Estimates for ideal, clean interfaces

SrPd<sub>2</sub>(111) (Fd-3m) grown on PdCoO<sub>2</sub>(0001) (R-3m) by estimated r²SCAN+rVV10 => work of separation W<sub>sep</sub> 3.3 J/m^2
Nb<sub>2</sub>AlC(0001) (P6<sub>3</sub>/mmc) grown on KCuO<sub>2</sub>(010) (Cmcm) by estimated r²SCAN+rVV10 (remark: this method failed a lab check: work of separation) => work of separation W<sub>sep</sub> 0.4 J/m^2
ScRh<sub>3</sub>(110) (Pm-3m) grown on MgAg(111) (Pm-3m) by estimated r²SCAN+rVV10 => work of separation W<sub>sep</sub> 3.4 J/m^2
Tb(0001) (P6<sub>3</sub>/mmc) grown on Ir<sub>3</sub>Si<sub>4</sub>(100) (Pnma) by estimated r²SCAN+rVV10 => work of separation W<sub>sep</sub> 4.1 J/m^2
P-6m2 MoP(10-11) on Pnma SnS(100) by estimated r²SCAN+rVV10 (remark: this method failed a lab check: work of separation) => work of separation W<sub>sep</sub> 1.5 J/m^2
Sn(101) (I4<sub>1</sub>/amd) grown on Co(110) (Fm-3m) by estimated r²SCAN+rVV10 => work of separation W<sub>sep</sub> 3.1 J/m^2
Sc<sub>2</sub>C(01-11) (P-3m1) grown on K(111) (Im-3m) by estimated r²SCAN+rVV10 => work of separation W<sub>sep</sub> 0.6 J/m^2
CoSi<sub>2</sub>(110) (Fm-3m) grown on HfB<sub>12</sub>(111) (Fm-3m) by estimated r²SCAN+rVV10 => work of separation W<sub>sep</sub> 4.1 J/m^2